Values estimated by a neural network for known or invented materials

When monoclinic Ga4Sn3S12 [P2_1/c] is calculated with ML-DFT (r2SCAN), the magnetic moment is 0.000 Bohr magnetons per atom.
We ran ML-DFT-PBEsol on hexagonal TaCl [P-6m2] and found that its magnetic moment is 0.000 Bohr magnetons per atom.
When trigonal CeIn3GaPt5 [P3] is calculated with ML-optB86b-vdW, the magnetic moment is 0.001 Bohr magnetons per atom.
When hexagonal PdAs [P-6m2] is calculated with ML-DFT-PBEsol, the magnetic moment is 0.000 Bohr magnetons per atom.